Estimated by a model fitted to DFT

[ML-estimated HSE06] α-quartz SiO2 (space group P3221), Cr_i defect and Mg on the Si sublattice on neighbouring sites (remark: shallow levels aren't counted): ε(+1/0) above the valence band maximum = 2.85 eV
[ML-predicted HSE06] wurtzite AlN (space group P63mc), single La atom replacing Al next to a single Mn atom replacing Al (remark: shallow levels aren't counted): position of the +1/0 level above the VBM = 1.36 eV
[ML-estimated HSE06] HfZrO4 (space group Pc), H_i defect and one Ga atom in place of a host Zr atom on neighbouring sites, an ordered alloy (remark: shallow levels aren't counted): energy of the 0/-2 transition above the valence band top = 4.23 eV
[ML-predicted HSE06] zinc-blende AlAs (space group F-43m), Ti on Al's site next to interstitial Al (remark: shallow levels aren't counted): +1/0 level, VBM-referenced = 1.41 eV
[ML-predicted HSE06] monoclinic HfO2, nearest-neighbor pair of a chromium atom at an interstitial site and scandium on the hafnium site (remark: shallow levels aren't counted): (+3/+2) level measured from the valence band maximum = 1.38 eV
[ML-predicted HSE06] monoclinic ZrO2 (space group P21/c), O interstitial in the first coordination shell of a single Ag atom replacing Zr (remark: shallow levels aren't counted): thermodynamic charge transition level (-1/-2) from the valence band = 2.07 eV
[ML-estimated HSE06] zircon, ZrSiO4, complex of substitutional As on the Zr sublattice and Ge replacing a Si atom (remark: shallow levels aren't counted): transition level above valence band (+1/-1) = 3.68 eV
[surrogate HSE06] cubic diamond (C), nearest-neighbor pair of a C vacancy and Sb substituting for C (remark: shallow levels aren't counted): thermodynamic charge transition level (0/-1) from the valence band = 2.26 eV
[ML-predicted HSE06] fluorite CeO2, Si on Ce's site next to interstitial Cu (remark: shallow levels aren't counted): (+3/+2) level measured from the valence band maximum = 0.66 eV
[ML-HSE06] zinc-blende ZnTe, Ni occupying one Zn site immediately neighbouring the Ta-on-Zn substitution (remark: shallow levels aren't counted): E(-1/-2) − E_VBM = 2.14 eV
[estimated HSE06] β-Si3N4 (space group P63/m), antimony in place of one silicon atom paired with a hydrogen interstitial (remark: shallow levels aren't counted): ε(-2/-4) referenced to the valence band edge = 5.75 eV
[estimated HSE06] 3C-SiC, Ge_C substitutional defect directly beside B substituting for Si (remark: shallow levels aren't counted): +1/0 ionization level above the VBM = 0.49 eV